Output of a DFT surrogate for known or invented materials (not calculations).

ML-DFT-HSE06 run on GaS [P-6m2], Cl on S's site (remark: further charges may be stable) finished: (0/-) charge transition level above the VBM = 1.80 eV
ML-r²SCAN+rVV10 run on M′-fergusonite-structured YTaO4 (−111) covered by Os (0001) (remark: this method failed a lab check) finished: interfacial cleavage energy = 1.30 J/m^2
an ML model of a dielectric-dependent hybrid+SOC run on NaNbO3/BiGaO3 heterojunction, (001) orientation, at the in-plane lattice constant of LSAT (remark: this method failed a lab check) finished: valence band discontinuity ΔEv (positive if higher in NaNbO3) = -1.09 eV
an ML model of a dielectric-dependent hybrid+SOC run on SrZr0.5Hf0.5O3/Sr0.5Ca0.5Sn0.25Ti0.75O3 heterojunction, (001) orientation, at the in-plane lattice constant of SrTiO3 (remark: this method failed a lab check) finished: conduction band discontinuity ΔEc (positive if higher in Sr0.5Ca0.5Sn0.25Ti0.75O3) = -1.80 eV
ML-DFT-HSE06 run on MgCa3Sn2 [Pmc2_1, #26], As_Sn defect (remark: further charges may be stable) finished: (+/0) charge transition level above the VBM = 0.35 eV
ML-r²SCAN+rVV10 run on bilayer MnO(OP) (remark: this method failed a lab check) finished: reversible work of separation per unit interface area = 0.387 J/m^2
ML-r²SCAN+U run on LaCoIrO6 [P312, #149] finished: hole effective mass mh* = 6.8 m_e
ML-r²SCAN+rVV10 run on Cd3Te4 [P6_3/m, #176] finished: formation energy = -0.34 eV atom⁻¹
ML-DFT-r2SCAN run on Ru5In2Co [C2/m] finished: B0 = 211 GPa
ML-DFT-PBEsol run on Pd5Tl3 [P-3m1] finished: formation energy = -0.21 eV atom⁻¹
ML-DFT-r2SCAN run on MgTa on amorphous ZrO2 (remark: a learned potential made the glass) finished: unrelaxed Wad = 2.10 J/m^2
ML-DFT-PBEsol run on MnCoRuSb [C2/c, #15] finished: resistivity ρ at 300 K = 34.2 μΩ·cm